Machine-learning estimates, not calculations

With ML-predicted HSE06, we obtain for a single Y atom replacing Cd in the first coordination shell of Ta substituting for Cd in zinc-blende CdTe a binding energy (positive if they attract) (between neutral defects) of -0.2 eV.
Calculations on one P atom in place of a host C atom and Zr substituting for C side by side in 4H-SiC [P63mc] with surrogate HSE06 yield a complex binding energy, P_C(+1) + Zr_C(+1) → P_C–Zr_C(+2) of -0.2 eV.
Calculations on the Be_Si substitutional defect and the Zn_Si substitutional defect on neighbouring sites in silicon with ML-estimated HSE06 (remark: shallow levels aren't counted) yield a 0/-1 ionization level above the VBM of 0.2 eV.
With ML-HSE06, we obtain for a complex of a vacancy left by a missing Se atom and one Ni atom in an interstitial position at nearest-neighbour separation in 2H-WSe2 (remark: shallow levels aren't counted) a E(0/-1) − E_VBM of 1.13 eV.
With ML-HSE06, we obtain for the 1NN complex of a single Li interstitial with As on the Ga sublattice in zinc-blende GaAs a binding energy when E_F lies at the valence band's top of -0.71 eV.
Calculations on a complex of an arsenic atom occupying a nitrogen site and silicon at a nitrogen site in β-Si3N4 with ML-predicted HSE06 yield a binding energy with pair and constituents neutral of 0.91 eV.
Calculations on a complex of F in place of one O atom and S on the O site in α-quartz GeO2 with ML-estimated HSE06 yield a binding energy, neutral complex from neutral partners of 0.56 eV.
Calculations on the B_N-Y_B complex in h-BN [P63/mmc] with ML-predicted HSE06 yield a binding energy (positive if they attract) (B_N(+1) + Y_B(+1) → B_N–Y_B(+2)) of 2.63 eV.